| Compound | Space group | Case | Theory | Result |
|---|---|---|---|---|
| BaAsRu₃Rh₇ | I4mm | - | ML-r²SCAN | unscreened plasma energy of free electrons 4.00 eV |
| Zr₂NSe | P6₃/mmc | - | ML-r²SCAN | longitudinal sound speed 6.43 km/s |
| Na2MgPd2 | P4/mbm | - | ML-r²SCAN | daylight through a 10 nm film 40.6 % |
| Fe2VNiO4 | C2/c | - | ML-r2SCAN+U shifted to the HSE06 gap | birefringence at 589 nm 0.38 |
| C₂₂H₂₄Se₂NiO₈ | P-1 | - | ML-r2SCAN+rVV10 | density 1.88 g/cm³ |
| Al₅MoRh₆ | Immm | - | ML-r²SCAN | colour CIELAB (L*) 77.1 |
| GeZr3O8 | P1 | - | ML-r²SCAN | Young's modulus 203 GPa |
| Ba3Ni4Sb4 | I-43m | - | ML-r²SCAN | plasmonic quality −ε1/ε2 at 633 nm 0.06 |
| ScRbS₂ | R-3m | at 300 kelvin | ML-r2SCAN+rVV10 | lattice thermal conductivity (c) 3.40 W/(m K) |
| Ga₂V | Fddd | - | ML-r²SCAN | lowest plasma frequency 2.31 eV |
| Al₂NdSr₂O₇ | I4/mmm | - | ML-r²SCAN | Debye temperature 550 K |
| MoW₂C₃ | P-62m | V(C)⁰ center | ML-r²SCAN | change of the net moment by a vacancy 0.000 μB |